Surrogate-model predictions

monoclinic HfO2, single Ta atom replacing Hf immediately neighbouring one Ni atom in an interstitial position by surrogate HSE06 → complex binding energy for total charge +1 0.26 eV